formula; symmetry; theory; current spin polarisation P [%]
cubic Np2C3 (neptunium sesquicarbide); Ia-3, cubic; ML-DFT-r2SCAN; 1